Estimated by a model fitted to DFT

## Nb2Se(100) on top of Pt(110)
ML-estimated r2SCAN+rVV10 results
work of separation (WoS): 3.32 J/m²

## Mo3B2(110) on top of Cu(110)
ML-estimated r2SCAN+rVV10 results
work of separation (WoS): 3.97 J/m²

## WN(0001) on top of BaF2(111)
ML-estimated r2SCAN+rVV10 results
remark: this method failed a lab check: work of separation
work of separation (WoS): 0.89 J/m²

## MgO(100) on top of CaO2(001)
ML-estimated r2SCAN+rVV10 results
work of separation (WoS): 0.5 J/m²

## PdSb2(100) on top of InGaSb2(001) [zincblende (100)]
ML-estimated r2SCAN+rVV10 results
remark: this method failed a lab check: work of separation
work of separation (WoS): 0.99 J/m²

## Be(10-10) on top of WSe2(0001)
ML-estimated r2SCAN+rVV10 results
remark: this method failed a lab check: work of separation
work of separation (WoS): 0.38 J/m²

## MgAg(110) on top of PbSe(100)
ML-estimated r2SCAN+rVV10 results
remark: this method failed a lab check: work of separation
work of separation (WoS): 0.96 J/m²

## ScB12(110) on top of Ca2Ta2O7(110)
ML-estimated r2SCAN+rVV10 results
remark: this method failed a lab check: work of separation
work of separation (WoS): 1.7 J/m²

## Ni3C(10-14) on top of Zr5Al3C(10-10)
ML-estimated r2SCAN+rVV10 results
work of separation (WoS): 4.58 J/m²

## Ag2SO4(011) on top of BaZnF4(010)
ML-estimated r2SCAN+rVV10 results
work of separation (WoS): 0.66 J/m²

## I4/mcm Fe2B(001) on Fd-3m YNi2(100)
ML-estimated r2SCAN+rVV10 results
work of separation (WoS): 4.42 J/m²

## Sb(01-15) on top of KInTe2(100)
ML-estimated r2SCAN+rVV10 results
remark: this method failed a lab check: work of separation
work of separation (WoS): 0.22 J/m²

## I4/mcm Zr2Ni(211) on Cmcm Fe3Al2Si4(001)
ML-estimated r2SCAN+rVV10 results
work of separation (WoS): 4.4 J/m²

## NiS(10-11) on top of NbGe2(0001)
ML-estimated r2SCAN+rVV10 results
work of separation (WoS): 2.06 J/m²

## PbSe(100) on top of CaO2H2(0001)
ML-estimated r2SCAN+rVV10 results
work of separation (WoS): 0.3 J/m²

## V3Sn(100) on top of Ag2BaGeS4(001)
ML-estimated r2SCAN+rVV10 results
remark: this method failed a lab check: work of separation
work of separation (WoS): 2.37 J/m²

## ZrW2(111) on top of NbPd3(101)
ML-estimated r2SCAN+rVV10 results
work of separation (WoS): 5.36 J/m²

## HgI2(001) on top of CdZnTe2(001) [zincblende (100)]
ML-estimated r2SCAN+rVV10 results
work of separation (WoS): 0.26 J/m²

## LuNbO4(22-1) on top of cubic HfO2(111)
ML-estimated r2SCAN+rVV10 results
work of separation (WoS): 2.58 J/m²

## tetragonal ZrO2(101) on top of CaSO4(100)
ML-estimated r2SCAN+rVV10 results
work of separation (WoS): 1.02 J/m²

## Fm-3m Cu(111) on Cmcm InI(001)
ML-estimated r2SCAN+rVV10 results
remark: this method failed a lab check: work of separation
work of separation (WoS): 0.84 J/m²

## YP(100) on top of SrPd5(0001)
ML-estimated r2SCAN+rVV10 results
work of separation (WoS): 2.53 J/m²

## Zr5Si3(10-11) on top of Sr2NBr(10-14)
ML-estimated r2SCAN+rVV10 results
remark: this method failed a lab check: work of separation
work of separation (WoS): 1.68 J/m²

## Pnma Ni2Ge(100) on P4/mbm Nb3Si2(111)
ML-estimated r2SCAN+rVV10 results
work of separation (WoS): 3.57 J/m²